# Approximate values from a learned model for possibly hypothetical materials

melt-quenched amorphous Te53Se26As17Sb4
functional: an ML model of a learned potential
density (d): 5.27 g/cm³